At the ML-r2SCAN shifted to the HSE06 gap level, NaO<sub>4</sub>RbTe (#173) shows a predicted onset above band gap of 0.43 eV.

At the ML-r2SCAN shifted to the HSE06 gap level, FeNaO<sub>4</sub>Zr (#57) shows a predicted onset above band gap of 0.21 eV.

According to ML-r2SCAN+rVV10 shifted to the HSE06 gap, Ag<sub>3</sub>Bi<sub>7</sub>S<sub>12</sub> (#12) has a predicted onset above band gap of 0.41 eV.

At the ML-r2SCAN+rVV10 shifted to the HSE06 gap level, HfLaO<sub>5</sub>Sb (#123) shows a predicted onset above band gap of 0.73 eV.

At the ML-r2SCAN+rVV10 shifted to the HSE06 gap level, C<sub>10</sub>H<sub>16</sub>N<sub>4</sub>O<sub>5</sub> (#15) shows a predicted onset above band gap of 0.07 eV.

At the ML-r2SCAN shifted to the HSE06 gap level, orthorhombic RbK(HF2)2 (I222) shows a predicted onset above band gap of 0.21 eV.

According to ML-r2SCAN shifted to the HSE06 gap, LaLu3Ti4O14 (R32) has a predicted onset above band gap of 0.12 eV.

According to ML-r2SCAN+rVV10 shifted to the HSE06 gap, BiSe<sub>2</sub> (#8) has a predicted onset above band gap of 0.19 eV.